## CoGa3 on AlN(10-10)
ML-r²SCAN with HSE06 band edges results
remark: this method failed a lab check
electron injection barrier: 2.67 eV

## ZrNi2Ga in contact with AlN(10-10)
ML-r²SCAN with HSE06 band edges results
remark: this method failed a lab check
electron injection barrier: 2.62 eV

## Zr2Ga in contact with Ga2AsP(001)
ML-r²SCAN with HSE06 band edges results
remark: this method failed a lab check
electron injection barrier: 0.92 eV

## PtCoO2 in contact with 6H-SiC(000-1)
ML-r²SCAN with HSE06 band edges results
remark: this method failed a lab check
electron injection barrier: 1.54 eV

## ScAs in contact with ZnSe(001)
ML-r²SCAN with HSE06 band edges results
remark: this method failed a lab check
electron injection barrier: 0.94 eV

## Mo3Ga in contact with AlGaSb2(001)
ML-r²SCAN with HSE06 band edges results
remark: this method failed a lab check
electron injection barrier: 0.54 eV

## CoSn2 in contact with c-BN(110)
ML-r²SCAN with HSE06 band edges results
remark: this method failed a lab check
electron injection barrier: 2.46 eV

## VPt on c-BN(001)
ML-r²SCAN with HSE06 band edges results
remark: this method failed a lab check
electron injection barrier: 3.34 eV

## ScAs in contact with ZnO(10-10)
ML-r²SCAN with HSE06 band edges results
remark: this method failed a lab check
electron injection barrier: -0.16 eV

## V in contact with diamond(111)
ML-r²SCAN with HSE06 band edges results
remark: this method failed a lab check
electron injection barrier: 4.07 eV

## VAu2 in contact with GaN(000-1)
ML-r²SCAN with HSE06 band edges results
remark: this method failed a lab check
electron injection barrier: 1.47 eV

## C49-TiSi2 on β-Ga2O3(010)
ML-r²SCAN with HSE06 band edges results
remark: this method failed a lab check
electron injection barrier: 0.17 eV

## Ti3SiC2 on AlP(110)
ML-r²SCAN with HSE06 band edges results
remark: this method failed a lab check
electron injection barrier: 0.50 eV

## Hf3Ge2 in contact with InAlP2(110)
ML-r²SCAN with HSE06 band edges results
remark: this method failed a lab check
electron injection barrier: 0.97 eV

## RhIn in contact with SiGe(001)
ML-r²SCAN with HSE06 band edges results
remark: this method failed a lab check
electron injection barrier: 0.78 eV

## PtSb in contact with 4H-SiC(0001)
ML-r²SCAN with HSE06 band edges results
remark: this method failed a lab check
electron injection barrier: 1.59 eV

## Pd5B2 on GaSb(110)
ML-r²SCAN with HSE06 band edges results
remark: this method failed a lab check
electron injection barrier: 0.38 eV

## Mg2Cu in contact with 6H-SiC(000-1)
ML-r²SCAN with HSE06 band edges results
remark: this method failed a lab check
electron injection barrier: 1.52 eV

## ZrCr2 in contact with 3C-SiC(110)
ML-r²SCAN with HSE06 band edges results
remark: this method failed a lab check
electron injection barrier: 0.48 eV

## TaCr2 in contact with Ga2AsSb(001)
ML-r²SCAN with HSE06 band edges results
remark: this method failed a lab check
electron injection barrier: 0.18 eV

## TiB in contact with O-terminated diamond(001)
ML-r²SCAN with HSE06 band edges results
remark: this method failed a lab check
electron injection barrier: 3.22 eV

## Sc3Si5 in contact with InGaAs2(110)
ML-r²SCAN with HSE06 band edges results
remark: this method failed a lab check
electron injection barrier: -0.22 eV

## Rh2Sn on Si(111), with segregated Zn
ML-r²SCAN with HSE06 band edges results
remark: this method failed a lab check
electron injection barrier: 0.67 eV

## V2AlC in contact with ZnSe(001)
ML-r²SCAN with HSE06 band edges results
remark: this method failed a lab check
electron injection barrier: 0.94 eV